Estimated by a model fitted to DFT

At the ML-estimated r2SCAN+rVV10 level, the cubic Au(100)/orthorhombic CsCuO(010) interface (remark: this method failed a lab check: work of separation) shows a work of separation (WoS) of 0.55 J/m2.